crystal; theory; remark; CBO (insulator minus the semiconductor) [eV]
InSb/amorphous Mg2Ta2O7 interface; ML-r2SCAN with hybrid band edges; "a learned potential made the glass; this method failed a lab check"; 2.97